ML estimates for materials that may not exist.

ML-r²SCAN with HSE06's shift run on non-crystalline AlYOxNy (Al:Y = 64:36, O:N = 65:35) (remark: a learned potential made the glass; this method failed a lab check) finished: predicted Tauc gap = 4.15 eV
ML-r²SCAN with HSE06's shift run on amorphous Ta44Sb17Se39 (remark: a learned potential made the glass; this method failed a lab check) finished: predicted Tauc gap = 1.95 eV
ML-r²SCAN with HSE06's shift run on non-crystalline BSiAlOxNy (B:Si:Al = 40:39:21, O:N = 84:16) (remark: a learned potential made the glass; this method failed a lab check) finished: predicted Tauc gap = 5.97 eV
ML-r²SCAN with HSE06's shift run on amorphous Si89Y6Al5 oxynitride with 11% N (remark: a learned potential made the glass; this method failed a lab check) finished: predicted Tauc gap = 5.99 eV